ML-r²SCAN with HSE06's shift gives non-crystalline Mg-doped Al2O3 (7 cation % Mg) (remark: a learned potential made the glass; this method failed a lab check) an estimated Tauc optical gap of 5.4 eV.